Values estimated by a neural network:

SrMg$_{2}$Mn$_{2}$Si$_{2}$Pd$_{4}$ (Cmcm), (151) facet by ML-r2SCAN -> work function 3.73 eV
a-Ta$_{2}$O$_{5}$-SiO$_{2}$-La$_{2}$O$_{3}$ (molar ratio 69.9:23:7.1) by an ML model of a learned potential -> density 6.07 g/cm³
manganese gallium boride Mn$_{8}$GaB$_{3}$ (P4$_{2}$/n) by ML-PBEsol -> resistivity at 300 K 126 μΩ cm
holmium rhodium antimonide Ho$_{6}$RhSb$_{2}$ (P$\bar{6}$2m), (10$\bar{1}$0) facet by ML-r2SCAN -> work function 3.15 eV
Y$_{4}$In$_{4}$GePd$_{3}$Rh$_{4}$ (P$\bar{4}$2m) by ML-r2SCAN -> formation energy -0.81 eV/atom
HfS2 (Fd-3m), Mg on Hf's site, in the growth that favours it most by ML-r2SCAN with HSE06 band edges (remark: further charges may be stable) -> formation energy with Fermi level in mid gap 1.40 eV
Li$_{2}$B$_{5}$C$_{2}$N$_{3}$ (C222$_{1}$) by ML-r2SCAN -> formation energy -0.85 eV/atom
Cu(001)–SnO2-terminated BaSnO$_{3}$(001) (cubic perovskite type) interface by ML-r2SCAN+rVV10 with HSE06 band edges -> electron barrier -0.05 eV
Ti-Mo-Cr-Mn compound TiMoCrMn (F$\bar{4}$3m) by ML-r2SCAN -> bulk modulus 180 GPa
AgMg(110)–Si$_{2}$N$_{2}$O(010) (sinoite type) interface by ML-r2SCAN+rVV10 (remark: this method failed a lab check) -> work of separation 1.97 J/m²
a-Ga$_{2}$O$_{3}$-In$_{2}$O$_{3}$-SnO$_{2}$-ZnO (molar ratio 73:7.2:14.4:5.4) by ML-r2SCAN (remark: a learned potential made the glass) -> static dielectric constant 12.0
Pm-3m NbRh3(110) on Pnma SrY2O4(001) by ML-r2SCAN+rVV10 with HSE06 band edges (remark: this method failed a lab check) -> electron barrier 1.71 eV
calcium indium antimonide Ca$_{5}$In$_{2}$Sb$_{6}$ (Pbam), (110) facet by ML-r2SCAN+rVV10 -> surface energy 0.72 J/m2
RhPb on In2AsP(001) by ML-r2SCAN with HSE06 band edges (remark: this method failed a lab check) -> electron barrier 0.01 eV
Ti$_{2}$SiO (P6$_{3}$/mmc) by ML-PBEsol -> resistivity at 300 K 27.6 μΩ cm
SnSe$_{2}$ (stannic selenide) (R$\bar{3}$m), (10$\bar{1}$1) facet by ML-BEEF-vdW, on RPBE's structures -> adsorption energy of H by BEEF-vdW 0.18 eV